Compound & Space group & Functional & Largest ω$_{LO}$ among the polar modes [cm-1] \\
\hline
tetragonal AgAuAl$_{2}$S$_{4}$ & I$\bar{4}$2m & ML-r2SCAN meta-GGA & 486 \\
tetragonal MgGeN$_{2}$ (magnesium germanium nitride) & I$\bar{4}$2d & ML-r2SCAN meta-GGA & 811 \\
Ra2HgPt3S6 & Cmcm & ML-r2SCAN and r2SCAN+rVV10 & 379 \\
Ca2Tl4Cu3P9Rh6 & P21/c & ML-r2SCAN meta-GGA & 421 \\
MnFe3O4 & P312 & ML-r2SCAN meta-GGA & 579 \\
tetragonal Pd$_{4}$ZrTe$_{3}$O$_{12}$ & I4mm & ML-r2SCAN meta-GGA & 761 \\
rhombohedral Sr$_{3}$TmRhO$_{6}$ & R$\bar{3}$c & ML-r2SCAN and HSE06 & 606 \\
orthorhombic NaIn$_{3}$S$_{5}$ & Pbam & ML-r2SCAN and HSE06 & 351 \\
orthorhombic ZrMnCr$_{2}$O$_{6}$ & C222$_{1}$ & ML-r2SCAN+U and HSE06 & 742 \\
Ba3Nb2S2O6 & Cmce & ML-r2SCAN meta-GGA & 865 \\
orthorhombic Cs$_{4}$Y$_{3}$ScZn$_{4}$Te$_{12}$ & Cmcm & ML-r2SCAN and r2SCAN+rVV10 & 231 \\
TlPdAsS4 & I4/mcm & ML-r2SCAN meta-GGA & 436 \\
monoclinic TmLu$_{3}$S$_{6}$ & P2$_{1}$/m & ML-r2SCAN and PBEsol & 350 \\
rhombohedral CaZr(SO$_{4}$)$_{3}$ & R3c & ML-r2SCAN meta-GGA & 1324 \\
NaS & I4/mcm & ML-r2SCAN and r2SCAN+rVV10 & 398 \\
trigonal In$_{2}$HfGeTe$_{6}$ & P3 & ML-r2SCAN and PBEsol+U & 193 \\
K2U3O8(SeO3)2 & P4/m & ML-r2SCAN meta-GGA & 946 \\
monoclinic Ba$_{3}$MgMo$_{2}$O$_{9}$ & C2 & ML-r2SCAN+U and HSE06 & 759 \\
tetragonal KSrAs & P$\bar{4}$2m & ML-r2SCAN and r2SCAN+rVV10 & 191 \\
tetragonal CaTi$_{4}$O$_{9}$ & P4/n & ML-r2SCAN meta-GGA & 1017 \\
cubic ReSeS (rhenium sulfide selenide) & F$\bar{4}$3m & ML-r2SCAN meta-GGA & 419 \\
tetragonal MnHf(PO$_{4}$)$_{2}$ & I$\bar{4}$m2 & ML-r2SCAN+U and HSE06 & 1226 \\
orthorhombic Cs$_{2}$P$_{2}$S$_{6}$ & Immm & ML-r2SCAN+rVV10 and r2SCAN & 684 \\
monoclinic Sr$_{4}$Sn$_{3}$TiO$_{12}$ & Cm & ML-r2SCAN meta-GGA & 791 \\
triclinic MgCrB$_{3}$O$_{7}$ & P1 & ML-r2SCAN+U and HSE06 & 1425 \\
tetragonal Sr$_{4}$SbPO & I4mm & ML-r2SCAN and r2SCAN+rVV10 & 386 \\
tetragonal Tl$_{2}$MoSe$_{6}$ & P4$_{2}$/mnm & ML-r2SCAN meta-GGA & 262 \\
rhombohedral CoMnCr$_{2}$O$_{6}$ & R3 & ML-r2SCAN+U and HSE06 & 713 \\
monoclinic Ba$_{3}$MgW$_{2}$O$_{9}$ & C2 & ML-r2SCAN+U and HSE06 & 766 \\
tetragonal AuInSe$_{2}$ & P$\bar{4}$2$_{1}$m & ML-r2SCAN+rVV10 and r2SCAN & 240 \\
CaSb2O6 & P-31m & ML-r2SCAN meta-GGA & 708 \\
trigonal ZnGe$_{2}$F$_{6}$ & P$\bar{3}$ & ML-r2SCAN meta-GGA & 576 \\